Estimates, from a fitted model

compound | ML-estimated φ [electron-volts]
La0.2Ca0.8B6: 2.63
SiAg6O5: 5.24
tetragonal Ca5Ga3 (P4/ncc): 2.90
monoclinic MnAsTe3 (C2/m): 4.86
B6Mn: 4.80
Ga4H4: 4.17
B0.96Cu0.04: 4.91
C0.94N0.06: 4.87
BeFSSr (P4/nmm): 3.41
Zn0.73Sn1.27N2: 4.71
Li2MgCl4: 4.73
TbSBr: 4.67
Al2Ni: 4.65
Ho3Ti: 3.18
Pd0.9Au0.1: 5.18
CrNbS4: 5.39
ScN2: 3.44
GaSbH9Si3Cl3: 4.83
GaSb2O15C5Cl4: 5.89
LiErGe: 3.05
cubic La0.06Sr0.94B6 (Pm-3m): 2.99
Ga1.99Si0.01S3: 5.14
H8C2SeO2Br2N4: 5.14
CaO6: 5.51
SmPbO3: 4.35
NiB3: 5.40
CaAl6: 3.85
CCuNO: 5.28
La0.18Ca0.82B6: 2.68
barium ozonide (BaO6): 4.87
BaZnSeF: 4.31
SeSi: 4.97